Estimates for ideal, clean interfaces

With ML-estimated r2SCAN+rVV10, we obtain for CuPd (110) in contact with VB (101) (remark: this method has passed no lab check, and failed one on pairs that react) a separation work of 3.79 J/m².

With ML-estimated r2SCAN+rVV10, we obtain for a film of BaPd (111) on Sr$_2$GeSe$_4$ (100) (remark: this method failed a lab check: work of separation) an ideal work of separation (W$_{sep}$) of 1.13 J/m².

With ML-estimated r2SCAN+rVV10, we obtain for a film of Cr$_3$Si (110) on LaTaO$_4$ (100) (remark: this method failed a lab check: work of separation) an ideal work of separation (W$_{sep}$) of 1.87 J/m².

With ML-estimated r2SCAN+rVV10, we obtain for a film of Ir$_3$Si$_4$ (100) on CaZnF$_4$ (001) (remark: this method failed a lab check: work of separation) an ideal work of separation (W$_{sep}$) of 1.09 J/m².

With ML-estimated r2SCAN+rVV10, we obtain for I4/mcm Mo5Si3(100) on R-3m PtCoO2(0001) an ideal work of separation (W$_{sep}$) of 6.16 J/m².

With ML-estimated r2SCAN+rVV10, we obtain for a film of hexagonal Co (0001) on BaS (100) (remark: this method failed a lab check: work of separation) an ideal work of separation (W$_{sep}$) of 1 J/m².

Calculations on Im-3m Na(100) on R3m InSe(0001) with ML-estimated r2SCAN+rVV10 (remark: this method failed a lab check: work of separation) yield an ideal work of separation (W$_{sep}$) of 0.56 J/m².

Calculations on a film of SnO$_2$ (110) on KH (110) with ML-estimated r2SCAN+rVV10 yield an ideal work of separation (W$_{sep}$) of 1.55 J/m².